ordered Ba0.25Sr0.75Sn [P4/mmm, no. 123] by ML-r²SCAN → predicted E_gap 0.00 eV
TbNiSb(110) (F-43m)/MgSe2(100) (Pa-3) heterojunction by ML-r²SCAN+rVV10 with HSE06 band edges (remark: 4f levels left out) → VBO (film relative to the substrate) 1.28 eV
Ca(PF6)2 [P-4m2, no. 115] by ML-HSE06 → predicted E_gap 9.85 eV
P21/m ZrS3(001) on P42/mnm SnO2(100) by ML-r²SCAN+rVV10 with HSE06 band edges → VBO (film relative to the substrate) 2.30 eV